# Approximate values from a learned model for possibly hypothetical materials (not calculations)

HfC (100)/Mg2SiO4 (100) Schottky contact
functional: ML-r²SCAN+rVV10 with HSE06 band edges
remark: this method failed a lab check
electron barrier: 3.2 eV

Lu2O2Te in Pbcn
functional: ML-r²SCAN, quasi-harmonic to first order
mean linear thermal expansion at 300 K by r2SCAN: 9 10⁻⁶/K

SrSi/GaN (000-1) stack
functional: ML-r²SCAN with HSE06 band edges
remark: this method failed a lab check
electron barrier: 1.3 eV

YC2 in Immm, (121) surface
functional: ML-r²SCAN+rVV10
work function: 2.7 eV